Estimates, from a fitted model

Columns: ML-estimated band gap energy [electron volts]; ML-estimated melting point [K]
CsLa0.86Ce1.14CuSe4 = 1.52 1465
Sr0.66Ba0.34CuO2 = 1.19 1619
Cd6NS4.95O0.05Br = 2.02 1287
TlGaSe1.98O0.02 = 1.62 1048
KCl0.98Br0.02 = 8.27 1018
Cs2AgBiBr0.8I5.2 = 1.97 799
Cd4Ga5NaSe12 = 2.26 1151
YLuTe3 = 0.87 1698
CsCe2Cu0.9Ag0.1Te4 = 1.19 1391
Cs2LiGaAs2 = 1.24 1034
Ge0.6Sn0.4O2 = 4.05 1664
C2.92Cu0.08Br = 2.05 731
ScAgP2Se5.99Pd0.01 = 1.56 1049
NaScW2O6 = 1.00 1754
TmH3 = 2.47 1401
Eu3Ag2Ge2S0.8Se7.2 = 1.95 1168